1. RuO2 (100) (P42/mnm) grown on Zr3GeO8 (101) (I-42m): ML-r2SCAN+rVV10 (remark: this method failed a lab check) ideal work of separation 1.47 J/m^2
2. glassy Si0.51Nb0.32Hf0.17Ox: ML-r2SCAN+rVV10 (remark: a learned potential made the glass) E-modulus 66 GPa
3. monolayer PtTe2 on IrO2(110): ML-r2SCAN+rVV10 unrelaxed work of separation W_sep 1.19 J/m^2
4. amorphous Te41Sc33Ti26 oxide: ML-r2SCAN+rVV10 (remark: a learned potential made the glass) density ρ 4.64 g/cm3